In place of calculations or measurements, all entries below give a machine-learned model's estimate of what the named method would yield. Some random noise has been added.

The surrogate r2SCAN result for the best-site segregation energy (interface minus semiconductor interior) of the Mn_i defect placed at the Sc-on-Si(001) interface (remark: an idealized interface) is -2.2 eV.
Checked the surrogate r2SCAN dopant segregation energy for Sb on the Si sublattice sitting between the La0.6Sc0.4O1.5 film and the SiGe(001) surface (remark: an idealized interface; a learned potential made the glass) and got -0.25 eV.
This section concerns the H–Re complex (H_Si–Re_Si) in zincblende GeSi (chemically ordered alloy), whose pair binding energy (isolated defects minus complex) for neutral pair from neutral constituents in surrogate HSE06 is 0.9 eV.
The surrogate r2SCAN value of the relaxed separation work (lower of the values for leaving the impurity on the film or on the substrate) for Ta2B(101) covered first with Zr at 9.9 atoms per nm² and then with Ag(001) (remark: not checked against measurements) is 2.3 J/m².
The predicted binding energy (positive if they attract) (between neutral defects) for the (Cl<sub>Ge</sub> + Cu<sub>Ge</sub>) complex in diamond-cubic germanium (Fd-3m, cubic), using surrogate HSE06, is 1.6 eV.
The surrogate HSE06 result for the binding energy (neutral pair from neutral constituents, energy cost of separating the pair) of a defect pair of a S interstitial and Cl on the F site (S_i–Cl_F) in calcium difluoride (#225) is 0.0 eV.
For a system consisting of the V_O-Br_O complex in θ-aluminum(III) oxide, the surrogate HSE06 binding energy (positive if they attract) (between neutral defects) is 0.5 eV.
For one N atom in an interstitial position at the junction of Cd and Si(110) (remark: an idealized interface), the interface segregation energy (referenced to the dopant inside the semiconductor, negative if the best interface site attracts it) at the surrogate r2SCAN level of theory is -1.1 eV.
For reference, the surrogate HSE06 pairing energy for neutral pair from neutral constituents (positive = bound) for Ge-site P paired with Ni at an interstitial site in zinc-blende Si0.5Ge0.5 (chemically ordered alloy) is 0.6 eV.
This section concerns Sn(100) on NbC(001) with C at a dose of 3.6e14 cm^-2 between them (remark: this method has passed no lab check, and failed one on pairs that react), whose relaxed separation energy per unit area in surrogate r2SCAN+rVV10 is about 1.36 J/m².
In the case of the Ru(0001)/C54-type TiSi2(010) stack with C at an areal density of 12.3 nm^-2 between the layers (remark: not checked against measurements), the interfacial work of separation from surrogate r2SCAN is about 2.9 J/m².
